{"formula": "2L-CuTeI", "xc": "ML-r²SCAN+rVV10", "remark": "this method failed a lab check", "interlayer separation energy [J m⁻²]": 0.297}
{"formula": "bilayer CoGeSe3", "xc": "ML-r²SCAN+rVV10", "remark": "this method failed a lab check", "interlayer separation energy [J m⁻²]": 0.306}
{"formula": "2L-InTeBr", "xc": "ML-r²SCAN+rVV10", "remark": "this method failed a lab check", "interlayer separation energy [J m⁻²]": 0.203}
{"formula": "2L-SO2", "xc": "ML-r²SCAN+rVV10", "remark": "this method failed a lab check", "interlayer separation energy [J m⁻²]": 0.193}
{"formula": "2L-LaGeI", "xc": "ML-r²SCAN+rVV10", "remark": "this method failed a lab check", "interlayer separation energy [J m⁻²]": 0.230}
{"formula": "bilayer Ni2Ga2S5", "xc": "ML-r²SCAN+rVV10", "remark": "this method failed a lab check", "interlayer separation energy [J m⁻²]": 0.301}
{"formula": "bilayer NiPS3", "xc": "ML-r²SCAN+rVV10", "remark": "this method failed a lab check", "interlayer separation energy [J m⁻²]": 0.276}
{"formula": "2L-NbMoS4", "xc": "ML-r²SCAN+rVV10", "remark": "this method failed a lab check", "interlayer separation energy [J m⁻²]": 0.379}
{"formula": "2L-ZrIP", "xc": "ML-r²SCAN+rVV10", "remark": "this method failed a lab check", "interlayer separation energy [J m⁻²]": 0.275}
{"formula": "2L-SrB2Se6", "xc": "ML-r²SCAN+rVV10", "remark": "this method failed a lab check", "interlayer separation energy [J m⁻²]": 0.353}
{"formula": "bilayer Ta2PtS6", "xc": "ML-r²SCAN+rVV10", "remark": "this method failed a lab check", "interlayer separation energy [J m⁻²]": 0.342}
{"formula": "2L-TiOsSe4", "xc": "ML-r²SCAN+rVV10", "remark": "this method failed a lab check", "interlayer separation energy [J m⁻²]": 0.357}
{"formula": "2L-PbI4O12", "xc": "ML-r²SCAN+rVV10", "remark": "this method failed a lab check", "interlayer separation energy [J m⁻²]": 0.693}
{"formula": "2L-Cr3Se4", "xc": "ML-r²SCAN+rVV10", "remark": "this method failed a lab check", "interlayer separation energy [J m⁻²]": 0.368}
{"formula": "2L-V2TeS2", "xc": "ML-r²SCAN+rVV10", "remark": "this method failed a lab check", "interlayer separation energy [J m⁻²]": 0.347}
{"formula": "2L-CaCl2O4", "xc": "ML-r²SCAN+rVV10", "remark": "this method failed a lab check", "interlayer separation energy [J m⁻²]": 0.309}